# Neural-network predictions for materials that may not exist (not first-principles results)

Calculations on a Ca2In/CdS (0001) Schottky junction with ML-r²SCAN with HSE06 band edges (remark: this method failed a lab check) yield a φBn of -0.37 eV.
Calculations on monoclinic BaCrHfO6 in P21 with ML-DD-RSH-CAM with spin-orbit coupling yield a predicted electronic band gap of 4.73 eV.
Calculations on Mg5NiO6 in C2/m with ML-r²SCAN+U (remark: without LO-TO splitting) yield a highest optical phonon frequency at Γ of 588 cm⁻¹.
Calculations on amorphous S62Ti31In7 oxide with ML-r2SCAN (remark: a learned potential made the glass) yield a static dielectric constant of 10.9.